Surrogate-model predictions

We ran ML-HSE06 on the P_Ga substitutional defect with a single Li interstitial as its nearest neighbour in CuAu-I ordered InGaAs2 [P-4m2] (an ordered alloy) and found that its binding energy evaluated at mid-gap is -0.11 eV. When a single S atom replacing As and a single C interstitial on neighbouring sites in zinc-blende AlAs is calculated with surrogate HSE06, the pair binding energy at total charge 0 is 0.99 eV. When the Be_Y-Ca_Y pair in C-type Y2O3 is calculated with ML-HSE06 (remark: shallow levels aren't counted), the E(+1/0) − E_VBM is 0.9 eV. We ran ML-estimated HSE06 on substitutional magnesium on the molybdenum sublattice next to oxygen substituting for sulfur in bulk 2H-MoS2 and found that its binding energy (positive if they attract) (Mg_Mo(-3) + O_S(0) → Mg_Mo–O_S(-3)) is 0.49 eV. When a Mn atom occupying a Si site paired with Ti at a Si site in β-Si3N4 is calculated with ML-HSE06, the binding energy (positive if they attract) (Fermi level at mid-gap) is 0.34 eV. We ran estimated HSE06 on tin substituting for hafnium next to titanium on the hafnium site in polar orthorhombic HfO2 and found that its binding energy (positive if they attract) (Sn_Hf(0) + Ti_Hf(0) → Sn_Hf–Ti_Hf(0)) is 0.11 eV. We ran ML-HSE06 on a complex of As replacing an O atom and interstitial F in β-Ga2O3 and found that its energy released by the reaction As_O(+3) + F_i(-1) → As_O–F_i(+2) is 2.12 eV. We ran surrogate HSE06 on the F_Si-Ni_i complex in silicon and found that its binding energy (positive if they attract) (F_Si(-1) + Ni_i(0) → F_Si–Ni_i(-1)) is 1.08 eV.